Estimates for ideal, clean interfaces

[estimated r²SCAN+rVV10] dihafnium silicide (001)/chromium dioxide (100): W_sep = 4.19 J/m²
[estimated r²SCAN+rVV10] Fd-3m LaRu2(100) on I4/mcm TiSb2(101): W_sep = 2.72 J/m²
[estimated r²SCAN+rVV10] copper(111)/tantalum digermanide (101̄0): W_sep = 2.74 J/m²
[estimated r²SCAN+rVV10] I41md NbAs(001) on Pm-3m YMg(100): W_sep = 3.18 J/m²